Machine-learning estimates, not calculations

* beta-gallium sesquioxide [C2/m], Sn(Ga)-N(i) pair: ML-estimated DFT-HSE06 binding energy (positive if they attract) (Sn_Ga(+1) + N_i(+1) → Sn_Ga–N_i(+2)) -0.51 eV
* hafnium(IV) oxide [Pca2_1], Co(i)-Mn(i) pair: ML-estimated DFT-HSE06 binding energy (positive if they attract) (Co_i(+2) + Mn_i(+1) → Co_i–Mn_i(+3)) -0.03 eV